Surrogate-model predictions

| Compound | Functional | Work of separation [J/m²] |
|---|---|---|
| film of Ti2GaN(0001) on Ag3Sn(001) | ML-r²SCAN+rVV10 | 3.22 |
| I4/mcm Zr2Ni(101) on P63/mmc Hf(10-10) | ML-r²SCAN+rVV10 | 3.76 |